Calculated results with some random noise added

When the P$_\text{Si}$-Bi$_\text{Si}$ complex in diamond cubic Si is calculated with approximate HSE06 hybrid DFT, the binding energy (Bi$_\text{Si}^{0}$ + P$_\text{Si}^{1+}$ + e⁻ → (Bi$_\text{Si}$-P$_\text{Si}$)$^{0}$, energy released on pairing) is 0.62 eV.